Properties predicted by machine learning for real and hypothetical materials.

In0.5Ga0.5As–In0.6875Ga0.3125As0.8125P0.1875 heterointerface on a (001) GaSb substrate / ML-HSE06+SOC / estimated bandgap of In0.6875Ga0.3125As0.8125P0.1875 0.336 eV